# ML estimates for possibly hypothetical materials

Calculations on Ge6H10CuN8O6 (space group P-1) with ML-r2SCAN+rVV10 shifted to the HSE06 gap yield a long-wavelength Δn of 0.06.

With ML-r2SCAN shifted to the HSE06 gap, we obtain for monoclinic FrB3O5 (space group C2/c, monoclinic) a long-wavelength Δn of 0.04.

Calculations on Li2CdCl4 (space group Imma) with ML-r2SCAN shifted to the HSE06 gap yield a long-wavelength Δn of 0.016.

Calculations on triclinic Cu2H13C10Br4N5 (space group P-1, triclinic) with ML-r2SCAN+rVV10 shifted to the HSE06 gap yield a long-wavelength Δn of 0.3.

Calculations on orthorhombic Rh2(TeO3)3 (space group Pnma, orthorhombic) with ML-r2SCAN shifted to the HSE06 gap yield a long-wavelength Δn of 0.11.

Calculations on orthorhombic LiMgAsO4 (space group Pnma, orthorhombic) with ML-r2SCAN+U shifted to the HSE06 gap yield a long-wavelength Δn of 0.03.

Calculations on tetragonal Ba4Ge3WO13 (space group I-4, tetragonal) with ML-r2SCAN shifted to the HSE06 gap yield a long-wavelength Δn of 0.018.

With ML-r2SCAN+rVV10 shifted to the HSE06 gap, we obtain for tetragonal RbBaAs (space group P4/nmm, tetragonal) a long-wavelength Δn of 0.07.

With ML-r2SCAN+U shifted to the HSE06 gap, we obtain for monoclinic NaCrV2O7 (space group C2, monoclinic) a long-wavelength Δn of 0.09.

Calculations on RbSrSbCl6 (space group P312) with ML-r2SCAN shifted to the HSE06 gap with spin–orbit coupling yield a long-wavelength Δn of 0.019.

Calculations on Fr2SeO2F4 (space group C2/m) with ML-r2SCAN shifted to the HSE06 gap yield a long-wavelength Δn of 0.09.

With ML-r2SCAN shifted to the HSE06 gap, we obtain for YPaN2Te (space group I4mm) a long-wavelength Δn of 0.26.

Calculations on monoclinic SrLaCoO4 (space group P21/c, monoclinic) with ML-r2SCAN+U shifted to the HSE06 gap yield a long-wavelength Δn of 0.09.

With ML-r2SCAN shifted to the HSE06 gap, we obtain for orthorhombic Na2PdO3 (space group Fddd, orthorhombic) a long-wavelength Δn of 0.22.

With ML-r2SCAN+rVV10 shifted to the HSE06 gap, we obtain for triclinic K2Tl2VPtS16 (space group P-1, triclinic) a long-wavelength Δn of 0.3.

With ML-r2SCAN+U shifted to the HSE06 gap, we obtain for monoclinic Ca3Cu2TaO9 (space group C2, monoclinic) a long-wavelength Δn of 0.6.

Calculations on tetragonal K2RbSbS4 (space group I-42m, tetragonal) with ML-r2SCAN+rVV10 shifted to the HSE06 gap yield a long-wavelength Δn of 0.026.

Calculations on rhombohedral LaCd2SbO6 (space group R3, rhombohedral) with ML-r2SCAN shifted to the HSE06 gap yield a long-wavelength Δn of 0.03.

Calculations on rhombohedral Tl2O (space group R3, rhombohedral) with ML-r2SCAN+rVV10 shifted to the HSE06 gap yield a long-wavelength Δn of 0.09.

Calculations on RbSrLaCl6 (space group P312) with ML-r2SCAN+rVV10 shifted to the HSE06 gap yield a long-wavelength Δn of 0.019.

Calculations on orthorhombic Rb2PtP2 (space group Cmcm, orthorhombic) with ML-r2SCAN+rVV10 shifted to the HSE06 gap yield a long-wavelength Δn of 0.6.

Calculations on triclinic K4ZnP2 (space group P1, triclinic) with ML-r2SCAN+rVV10 shifted to the HSE06 gap yield a long-wavelength Δn of 0.4.

With ML-r2SCAN+U shifted to the HSE06 gap, we obtain for Li4CrZnO6 (space group P1) a long-wavelength Δn of 0.11.

With ML-r2SCAN+rVV10 shifted to the HSE06 gap, we obtain for K5Na5Li5Br9Cl6 (space group P-1) a long-wavelength Δn of 0.005.

With ML-r2SCAN shifted to the HSE06 gap, we obtain for monoclinic K2ZnSi3O8 (space group P21, monoclinic) a long-wavelength Δn of 0.009.

With ML-r2SCAN+U shifted to the HSE06 gap, we obtain for monoclinic ZnV2O4 (space group Cm, monoclinic) a long-wavelength Δn of 0.09.

Calculations on monoclinic Ba3(PO4)F3 (space group P21, monoclinic) with ML-r2SCAN shifted to the HSE06 gap yield a long-wavelength Δn of 0.011.

With ML-r2SCAN+rVV10 shifted to the HSE06 gap, we obtain for tetragonal Ca2BaSbBr3 (space group P4/mmm, tetragonal) a long-wavelength Δn of 0.13.

With ML-r2SCAN+rVV10 shifted to the HSE06 gap, we obtain for Cs2SiPo2 (space group Immm) a long-wavelength Δn of 0.5.

With ML-r2SCAN shifted to the HSE06 gap, we obtain for monoclinic RbSb(CO3)2 (space group C2/c, monoclinic) a long-wavelength Δn of 0.17.

With ML-r2SCAN+rVV10 shifted to the HSE06 gap, we obtain for Rb2Zn5Se2S3 (space group Cm) a long-wavelength Δn of 0.07.

Calculations on trigonal BaInSnH (space group P3m1, trigonal) with ML-r2SCAN shifted to the HSE06 gap yield a long-wavelength Δn of 0.8.